La8CoFe3Ti4Si4N12 (P-42m); ML-r²SCAN; formation energy: -1.38 eV per atom